crystal	space group	method	E_f [eV/atom]
Zr3WN6	P-3	ML-r2SCAN	-1.37
IrPtInSiAl	P-3m1	ML-r2SCAN+rVV10	-0.70